Formula	Functional	Remark	Estimated Tauc gap [eV]
amorphous Zr82P14Y4 oxide	ML-r²SCAN with HSE06's shift	a learned potential made the glass; this method failed a lab check	5.19
amorphous silicon boron aluminum oxynitride (B/(Si+B+Al) = 0.28, Al/(Si+B+Al) = 0.09, N/(N+O) = 0.59)	ML-r²SCAN with HSE06's shift	a learned potential made the glass; this method failed a lab check	4.89
a-Mg0.71W0.13In0.12Al0.04O1.34	ML-r²SCAN with HSE06's shift	a learned potential made the glass; this method failed a lab check	4.20
amorphous Si67Ti20B13 oxynitride with 58% N	ML-r²SCAN with HSE06's shift	a learned potential made the glass; this method failed a lab check	3.42
amorphous hafnium magnesium yttrium oxynitride (Mg/(Hf+Mg+Y) = 0.35, Y/(Hf+Mg+Y) = 0.29, N/(N+O) = 0.28)	ML-r²SCAN with HSE06's shift	a learned potential made the glass; this method failed a lab check	3.75
a-In0.67W0.2Zn0.13O1.74	ML-r²SCAN with HSE06's shift	a learned potential made the glass; this method failed a lab check	3.22
a-Ta0.81Hf0.19O2.41	ML-r²SCAN with HSE06's shift	a learned potential made the glass; this method failed a lab check	4.71
a-Si0.6La0.14Ca0.15P0.11O1.84	ML-r²SCAN with HSE06's shift	a learned potential made the glass; this method failed a lab check	6.72